These calculated values have been blurred a little, so none is exact

| compound | case | method | result |
|---|---|---|---|
| monoclinic ZrO2 | Ta_Zr–V_O | approximate HSE | (−1/0) charge transition level below the CBM 0.37 eV |
| zinc-blende InP | Se_P–Sn_In | approximate HSE | (+1/+2) charge transition level below the CBM 0.12 eV |